Estimates, from a fitted model

# ML-estimated total thermal conductivity [W/(cm K)]; ML-estimated Debye temperature [kelvin]; ML-estimated formation energy [eV/at.]; ML-estimated volume modulus [GPa]; ML-estimated highest optical phonon frequency [cm⁻¹]
CsCd2Br5 (cesium cadmium bromide) | 0.00457, 126, -1.33, 14.8, 212
CsAlTe2 (cesium aluminum telluride) | 0.0103, 115, -1.01, 13.0, 355
Li2CuSiO4 | 0.0494, 587, -2.36, 95, 994
InSb0.76As0.24 | 0.061, 214, -0.17, 49.7, 205
Ba3H2O2 | 0.0154, 219, -1.86, 37.7, 878
MgSi0.75Ti0.25O3 | 0.0382, 754, -3.16, 143, 961
Ba0.9Tl0.1Cl2 | 0.0103, 195, -2.79, 31.0, 202
K2C18SeI6Cl18 | 0.0109, 146, -0.19, 9.7, 1378